Values estimated by a neural network for real and hypothetical materials (not calculations):

Q: What does ML-r2SCAN+rVV10 give for 2L-CuI2 (remark: this method failed a lab check)?
A: The work of separation is 0.241 J/m2.

Q: What does ML-r2SCAN+rVV10 give for 2L-LiTa2S4 (remark: this method failed a lab check)?
A: The work of separation is 0.395 J/m2.

Q: What does ML-r2SCAN+rVV10 give for bilayer PuNi2Se (remark: this method failed a lab check)?
A: The work of separation is 0.420 J/m2.

Q: What does ML-r2SCAN+rVV10 give for bilayer TiCl3 (space group 151) (remark: this method failed a lab check)?
A: The work of separation is 0.187 J/m2.

Q: What does ML-r2SCAN+rVV10 give for 2L-MnSe2 (remark: this method failed a lab check)?
A: The work of separation is 0.316 J/m2.

Task: estimate the ML-r2SCAN+rVV10 result for 2L-LiOH (remark: this method failed a lab check).
Answer: work of separation 0.307 J/m2

Q: What does ML-r2SCAN+rVV10 give for 2L-NbPd2Te3 (remark: this method failed a lab check)?
A: The work of separation is 0.378 J/m2.

Task: estimate the ML-r2SCAN+rVV10 result for bilayer MnPTe3 (remark: this method failed a lab check).
Answer: work of separation 0.286 J/m2

Task: estimate the ML-r2SCAN+rVV10 result for 2L-WMgSeO6 (remark: this method failed a lab check).
Answer: work of separation 0.477 J/m2

Q: What does ML-r2SCAN+rVV10 give for bilayer WLi2S4 (remark: this method failed a lab check)?
A: The work of separation is 0.183 J/m2.

Task: estimate the ML-r2SCAN+rVV10 result for bilayer Co(OH)2 (remark: this method failed a lab check).
Answer: work of separation 0.621 J/m2

Task: estimate the ML-r2SCAN+rVV10 result for 2L-LuAlTe3 (remark: this method failed a lab check).
Answer: work of separation 0.241 J/m2

Q: What does ML-r2SCAN+rVV10 give for 2L-TaNiTe3 (remark: this method failed a lab check)?
A: The work of separation is 0.351 J/m2.

Task: estimate the ML-r2SCAN+rVV10 result for 2L-As2S3 (remark: this method failed a lab check).
Answer: work of separation 0.261 J/m2

Q: What does ML-r2SCAN+rVV10 give for bilayer Ni3S4 (remark: this method failed a lab check)?
A: The work of separation is 0.483 J/m2.

Q: What does ML-r2SCAN+rVV10 give for 2L-La2Te5 (remark: this method failed a lab check)?
A: The work of separation is 0.365 J/m2.

Q: What does ML-r2SCAN+rVV10 give for 2L-NaBiO2 (remark: this method failed a lab check)?
A: The work of separation is 0.392 J/m2.

Q: What does ML-r2SCAN+rVV10 give for 2L-YSe3 (remark: this method failed a lab check)?
A: The work of separation is 0.372 J/m2.

Q: What does ML-r2SCAN+rVV10 give for 2L-NiAsS3 (remark: this method failed a lab check)?
A: The work of separation is 0.296 J/m2.

Q: What does ML-r2SCAN+rVV10 give for 2L-BaPSe2F (remark: this method failed a lab check)?
A: The work of separation is 0.291 J/m2.

Q: What does ML-r2SCAN+rVV10 give for 2L-RbF(Li2O)2 (remark: this method failed a lab check)?
A: The work of separation is 0.376 J/m2.

Q: What does ML-r2SCAN+rVV10 give for 2L-Sc2CBr2 (remark: this method failed a lab check)?
A: The work of separation is 0.231 J/m2.

Q: What does ML-r2SCAN+rVV10 give for 2L-ZnAsS3 (remark: this method failed a lab check)?
A: The work of separation is 0.268 J/m2.

Task: estimate the ML-r2SCAN+rVV10 result for bilayer VGaS4 (remark: this method failed a lab check).
Answer: work of separation 0.268 J/m2

Q: What does ML-r2SCAN+rVV10 give for bilayer Mn2Ga2S5 (remark: this method failed a lab check)?
A: The work of separation is 0.273 J/m2.

Task: estimate the ML-r2SCAN+rVV10 result for 2L-Al2Te3 (remark: this method failed a lab check).
Answer: work of separation 0.221 J/m2

Q: What does ML-r2SCAN+rVV10 give for 2L-Ti2GaTe2 (remark: this method failed a lab check)?
A: The work of separation is 0.366 J/m2.

Task: estimate the ML-r2SCAN+rVV10 result for 2L-GaScH3F3 (remark: this method failed a lab check).
Answer: work of separation 0.382 J/m2

Task: estimate the ML-r2SCAN+rVV10 result for 2L-OsSe2 (remark: this method failed a lab check).
Answer: work of separation 0.443 J/m2

Q: What does ML-r2SCAN+rVV10 give for 2L-ZrTeS4 (remark: this method failed a lab check)?
A: The work of separation is 0.254 J/m2.

Q: What does ML-r2SCAN+rVV10 give for bilayer Bi2Se3 (remark: this method failed a lab check)?
A: The work of separation is 0.287 J/m2.